Neural-network predictions for materials that may not exist (not calculations).

| crystal | symmetry | system | method | remark | result |
|---|---|---|---|---|---|
| U3Co4Si4 | Immm | (010) surface | ML-RPBE | - | ΔE_O (RPBE) -2.1 eV |
| LuS₂ | P1̄ | substitutional nitrogen on the sulfur site | ML-r2SCAN with HSE06 band edges | further charges may be stable | E(-/0) - E_VBM 1.3 eV |
| Ba0.5Ca0.5HfO3/Ca0.5Pb0.5Hf0.75Ti0.25O3 on NdGaO3(001) | - | - | an ML model of a dielectric-dependent hybrid with spin–orbit coupling | this method failed a lab check | conduction band discontinuity ΔEc (positive if higher in Ca₀.₅Pb₀.₅Hf₀.₇₅Ti₀.₂₅O₃) -1.0 eV |
| Sc₅CoRh₂ (110) | Pbam | - | ML-r²SCAN | - | specific surface energy 1.4 J/m2 |